ML-r²SCAN+D3 predicts that amorphous As–Sb–Se (35 at.% As, 32 at.% Sb and 33 at.% Se) (remark: a learned potential made the glass) has an estimated gap without tail states of 1.24 eV.